Estimates, from a fitted model

For each compound: ML-estimated lattice constant a [Å]; ML-estimated Young's modulus [GPa]; ML-estimated Debye characteristic temperature [K]
NaEuF4 [Fm-3m]: 6.290, 78, 330
HoMgPb [P-62m]: 6.34, 83, 220
Ca0.95Pr0.05 [Fm-3m]: 8.97, 21.1, 220
Tm3GaN [Pm-3m]: 4.598, 177, 320
La0.3Nb0.7CoC2 [P4/nmm]: 4.759, 311, 580
Na8N2S [I41md]: 7.10, 40.7, 350
Gd4CdCu [F-43m]: 10.93, 56, 180
Cu2OsCl4O2 [I4/mmm]: 6.75, 37.9, 190
O4N [Pm-3m]: 5.599, 17.2, 220
SrZnSn2 [I4/mmm]: 4.791, 61, 230
HfCoAl [P-62m]: 6.77, 173, 340
Sc2Co21B6 [Fm-3m]: 11.72, 245, 460
NaLuSe2 [R-3m]: 4.031, 68, 240
Rb2V2NiS7 [P-421m]: 9.53, 26.8, 210
HfSi3Os [I4mm]: 3.871, 253, 420
KC6 [P63/mmc]: 4.531, 179, 540